Learned estimates of DFT results for possibly hypothetical materials (not first-principles results).

Calculations on interstitial H in TaRuAs in F-43m (in the growth that favours it most) with ML-r2SCAN with HSE06 band edges (remark: further charges may be stable) yield a formation energy for EF in the middle of the band gap of 1.50 eV.

With ML-r2SCAN+rVV10 with HSE06 band edges, we obtain for F on Te's site in Ca4Al2Te2Se5 in P4/mbm (in the growth that favours it most) (remark: further charges may be stable) a formation energy for EF in the middle of the band gap of 1.76 eV.

Calculations on N_O in Li7O6Ta in R3, no. 146 (in the growth that favours it most) with ML-r2SCAN with HSE06 band edges (remark: further charges may be stable) yield a formation energy for EF in the middle of the band gap of 1.21 eV.

Calculations on La_Sr in GaPSiSr2 in P21/m, no. 11 (in the growth that favours it most) with ML-r2SCAN+rVV10 with HSE06 band edges (remark: further charges may be stable) yield a formation energy for EF in the middle of the band gap of 0.27 eV.

With ML-r2SCAN+rVV10 with HSE06 band edges, we obtain for Cl_S in Cd2HgSSe2 in Cmc21, no. 36 (in the growth that favours it most) (remark: further charges may be stable) a formation energy for EF in the middle of the band gap of 0.02 eV.

With an ML model of the study of a defect (r2SCAN, against HSE06's band edges), we obtain for N_O in GeHf3O8 in I-42m, no. 121 (remark: further charges may be stable) an E_form (mid-gap Fermi level, growth conditions favoring the defect) of 1.78 eV.

Calculations on As_Al in Al3As5Ba3 in R-3c, no. 167 (in the growth that favours it most) with ML-r2SCAN+rVV10 with HSE06 band edges (remark: further charges may be stable) yield a formation energy for EF in the middle of the band gap of 0.96 eV.

Calculations on O_Ga in Ga2OSe in I-42d, no. 122 (in the growth that favours it most) with ML-r2SCAN with HSE06 band edges (remark: further charges may be stable) yield a formation energy for EF in the middle of the band gap of 2.58 eV.

Calculations on H_i in Bi2O4Sr in C2/m, no. 12 (in the growth that favours it most) with ML-r2SCAN with HSE06 band edges (remark: further charges may be stable) yield a formation energy for EF in the middle of the band gap of 0.04 eV.

With ML-r2SCAN with HSE06 band edges, we obtain for N_O in LuNbO4 in C2/c, no. 15 (in the growth that favours it most) (remark: further charges may be stable) a formation energy for EF in the middle of the band gap of 1.83 eV.

Calculations on C_P in AsBePSi in Cc, no. 9 (in the growth that favours it most) with ML-r2SCAN with HSE06 band edges (remark: further charges may be stable) yield a formation energy for EF in the middle of the band gap of 1.53 eV.

Calculations on In_Ag in chalcopyrite AgInTe2 (in the growth that favours it most) with ML-r2SCAN+rVV10 with HSE06 band edges (remark: further charges may be stable) yield a formation energy for EF in the middle of the band gap of 0.67 eV.

Calculations on P_Si in Ag2Se3Si in P21/c, no. 14 (in the growth that favours it most) with ML-r2SCAN with HSE06 band edges (remark: further charges may be stable) yield a formation energy for EF in the middle of the band gap of 0.82 eV.

With ML-r2SCAN with HSE06 band edges, we obtain for Yb_Na in NaS2Sb in C2/c, no. 15 (in the growth that favours it most) (remark: further charges may be stable) a formation energy for EF in the middle of the band gap of 0.53 eV.

Calculations on N_S in CdMg5S6 in C2/m, no. 12 (in the growth that favours it most) with ML-r2SCAN with HSE06 band edges (remark: further charges may be stable) yield a formation energy for EF in the middle of the band gap of 2.19 eV.

With ML-r2SCAN with HSE06 band edges, we obtain for Sr_Ag in AgInMg2S4 in I-42m, no. 121 (in the growth that favours it most) (remark: further charges may be stable) a formation energy for EF in the middle of the band gap of 1.25 eV.

Calculations on Eu_Mg in MgN2Th in R-3m, no. 166 with an ML model of the study of a defect (r2SCAN, against HSE06's band edges) (remark: further charges may be stable) yield an E_form (mid-gap Fermi level, growth conditions favoring the defect) of 0.11 eV.

With ML-r2SCAN with HSE06 band edges, we obtain for Sn_Ge in double perovskite GeLa2MgO6 (in the growth that favours it most) (remark: further charges may be stable) a formation energy for EF in the middle of the band gap of 0.31 eV.

With ML-r2SCAN+rVV10 with HSE06 band edges, we obtain for Rb_F in Br3FRb4 in P2/c, no. 13 (in the growth that favours it most) (remark: further charges may be stable) a formation energy for EF in the middle of the band gap of 0.40 eV.

Calculations on Ga_C in C3Ga4 in R-3m, no. 166 (in the growth that favours it most) with ML-r2SCAN with HSE06 band edges (remark: further charges may be stable) yield a formation energy for EF in the middle of the band gap of 3.07 eV.

Calculations on Li_Zn in Mg2S3Zn in Cc, no. 9 (in the growth that favours it most) with ML-r2SCAN with HSE06 band edges (remark: further charges may be stable) yield a formation energy for EF in the middle of the band gap of 0.10 eV.

Calculations on Mg_i in CeMgTe3 in Cmcm, no. 63 (in the growth that favours it most) with ML-r2SCAN+rVV10 with HSE06 band edges (remark: further charges may be stable) yield a formation energy for EF in the middle of the band gap of 0.66 eV.

Calculations on Zn_Mg in zincblende MgS (in the growth that favours it most) with ML-r2SCAN with HSE06 band edges (remark: further charges may be stable) yield a formation energy for EF in the middle of the band gap of 0.13 eV.

Calculations on C_i in Sc2Te3 in Fddd, no. 70 with an ML model of the study of a defect (r2SCAN+rVV10, against HSE06's band edges) (remark: further charges may be stable) yield an E_form (mid-gap Fermi level, growth conditions favoring the defect) of 3.51 eV.